# Learned estimates of DFT results

Calculations on a (111)-oriented surface of CuLuSrSe<sub>2</sub>S (#63) with ML-r2SCAN+rVV10 yield an ionization energy of 4.68 eV.
Calculations on β-Ga2O3/β-Al0.75In0.5Ga0.75O3 on β-Al1.5In0.5O3(−201) with an ML model of a dielectric-dependent hybrid + spin-orbit coupling (remark: this method failed a lab check) yield an electron barrier from the first layer into the second of 0.26 eV.
With ML-r²SCAN, we obtain for Y2TaMn5N12 (Amm2) a shear modulus of 77 GPa.
Calculations on Ba<sub>2</sub>GeSbSe<sub>5</sub> (#36) with ML-r2SCAN+rVV10 yield a formation energy of -1.25 eV per atom.